Estimated by a model fitted to DFT

The Mg_Hf-Ni_i pair in polar orthorhombic HfO2 was studied in ML-estimated HSE06, where its fixed-charge binding energy for Mg_Hf(-2) + Ni_i(+1) → Mg_Hf–Ni_i(-1) equals 1.11 eV.
Within surrogate HSE06, substitutional titanium on the silicon sublattice next to interstitial copper in 3C-SiC (F-43m) is found to have a binding energy with the Fermi level at the conduction band's bottom of 0.61 eV.